- Sr4PtBO3Cl in P4/nmm: ML-LDA B0 78 GPa